# Output of a DFT surrogate for possibly hypothetical materials

According to ML-r²SCAN, MgZrMnSi2Ni (P-3m1) has a permittivity at 633 nm (ε2) of 19.7. At the ML-r²SCAN level, Pd9Ni2Ag (P4/mmm) shows a permittivity at 633 nm (ε2) of 18.6. According to ML-r²SCAN, SrCa3Al3Ga2Rh4 (C2/m) has a permittivity at 633 nm (ε2) of 12.8. According to ML-r²SCAN, Sr2PdGa4Ge3 (P-4m2) has a permittivity at 633 nm (ε2) of 23.0. According to ML-r²SCAN+rVV10, Sr14CaSn5S2O3 (P4/nmm) has a permittivity at 633 nm (ε2) of 7.7. According to ML-r²SCAN, Mn8AlSn3F2 (I4/mmm) has a permittivity at 633 nm (ε2) of 18.0. At the ML-r²SCAN level, LaMn2C3 (Cmcm) shows a permittivity at 633 nm (ε2) of 18.6. At the ML-r²SCAN level, LaSr2In6 (P6/mmm) shows a permittivity at 633 nm (ε2) of 16.9. According to ML-r²SCAN, YAu4Bi2 (P4_2/mnm) has a permittivity at 633 nm (ε2) of 27.2. According to ML-r²SCAN, PdYbAl (P4/m) has a permittivity at 633 nm (ε2) of 16.3. According to ML-r²SCAN+rVV10, MnAuNbS4 (P-3m1) has a permittivity at 633 nm (ε2) of 10.3. At the ML-r²SCAN level, La2MgCo3 (P-3m1) shows a permittivity at 633 nm (ε2) of 22.7. According to ML-r²SCAN, Sc2Au4Sn3Ga (P422) has a permittivity at 633 nm (ε2) of 27.6. At the ML-r²SCAN level, Ba2Au4GaSn3 (P-4m2) shows a permittivity at 633 nm (ε2) of 17.1. At the ML-r²SCAN+rVV10 level, Ba6Sn2OS (Fm-3m) shows a permittivity at 633 nm (ε2) of 11.0. According to ML-r²SCAN, Sc6LaSi2S3 (C2/m) has a permittivity at 633 nm (ε2) of 13.7. At the ML-r²SCAN level, MoNi2ZnC (P4/mmm) shows a permittivity at 633 nm (ε2) of 20.2. According to ML-r²SCAN, La2Cu7Zn3 (P2/m) has a permittivity at 633 nm (ε2) of 9.7. At the ML-r²SCAN level, Ba3Ir2Ag4 (C2/m) shows a permittivity at 633 nm (ε2) of 15.3. At the ML-r²SCAN level, La2PtZn3Si4 (P3m1) shows a permittivity at 633 nm (ε2) of 24.1. According to ML-r²SCAN, La2PtAs2 (P6_3/mmc) has a permittivity at 633 nm (ε2) of 13.4. At the ML-r²SCAN level, Mg3Ag12In (P4/mmm) shows a permittivity at 633 nm (ε2) of 3.0. According to ML-r²SCAN, VNi5Sb (P4/mmm) has a permittivity at 633 nm (ε2) of 35.2. At the ML-r²SCAN level, LaPtCu (P4212) shows a permittivity at 633 nm (ε2) of 15.6.